Estimated by a model fitted to DFT

* HfO2 [Pca21], Si on Hf's site next to interstitial vanadium (V, which isn't a vacancy): ML-estimated HSE06 (remark: shallow levels aren't counted) (−2/−3) charge transition level above the VBM 5.39 eV